amorphous Mg54Si46 oxynitride with 15% N
functional: ML-r2SCAN+rVV10
remark: a learned potential made the glass
elastic modulus: 118 GPa